# Values estimated by a neural network for known or invented materials

Q: What does ML-r2SCAN+rVV10 give for K2PtGa (1 1 2) [Cmcm, #63]?
A: The specific surface energy is 0.3 J m⁻².

Task: estimate the ML-GGA-PBEsol result for HoFe3Rh2 [Cmmm].
Answer: resistivity ρ at 300 K 20 micro-ohm cm

Q: What does ML-r2SCAN with HSE06 band edges give for CrB/O-terminated diamond(001) (remark: this method failed a lab check)?
A: The Schottky barrier height for electrons is 3.1 eV.

Task: estimate the ML-r2SCAN+rVV10 result for glassy SnAlOx (Sn:Al = 84:16) (remark: a learned potential made the glass).
Answer: formation energy relative to the pure elements -1.9 eV/atom

Q: What does ML-r2SCAN, quasi-harmonic to first order give for BiGaO3 [C2/c]?
A: The average linear CTE at 300 K (r2SCAN) is 8 ×10⁻⁶ K⁻¹.

Q: What does ML-r2SCAN+rVV10 give for glassy SiZnLaOx (Si:Zn:La = 84:10:6) (remark: a learned potential made the glass)?
A: The formation energy relative to the pure elements is -2.9 eV/atom.

Q: What does ML-r2SCAN+D4 give for Nd3H6C4SeN3 (0 1 0) [C2/c, #15] (remark: 4f levels left out)?
A: The IP is 5.1 eV.

Task: estimate the ML-r2SCAN+rVV10 result for Cd2NI [I-42d, #122] (temperature: 300).
Answer: mean κ_lat at 300 K with no phonon–isotope scattering (r2SCAN phonon BTE) 1.1 W m-1 K-1

Q: What does ML-r2SCAN with hybrid band edges give for a WS2 monolayer channel with an a-Sc0.9B0.1O1.5 dielectric (remark: a learned potential made the glass; this method failed a lab check)?
A: The conduction band offset (barrier for electrons) is 2.4 eV.

Q: What does ML-r²SCAN give for Sr6Mg2N [R32]?
A: The plasma frequency ω_p is 2.1 eV.

Task: estimate the ML-r2SCAN+U result for Tl2CuAsO4 [P2_1, #4].
Answer: conduction-band effective mass 0.8 mₑ

Q: What does ML-r²SCAN give for TiZn2 [P6_3/mmc, #194]?
A: The resistivity ρ at 300 K is 45 micro-ohm cm.

Task: estimate the ML-DD-RSH-CAM result for a cobalt atom occupying a tantalum lattice site in BaTaF7 [Pa-3, #205] (remark: further charges may be stable).
Answer: transition level ε(0/−) measured from the VBM 4.2 eV

Q: What does ML-r2SCAN on a learned potential's paths give for Co migration by the vacancy mechanism in VCo3 [Pm-3m] (path: the easiest)?
A: The activation energy for migration is 1.3 eV.

Task: estimate the ML model of the study of a defect (r2SCAN, against HSE06's band edges) result for Al on B's site in MgB7 [Imma] (remark: further charges may be stable).
Answer: E_f(defect) at E_F = (E_V + E_C)/2 for the most favorable chemical potentials 3.5 eV

Task: estimate the ML-r²SCAN result for the Br impurity in HCP Co at T = 650 K.
Answer: grain boundary segregation free energy -1.1 eV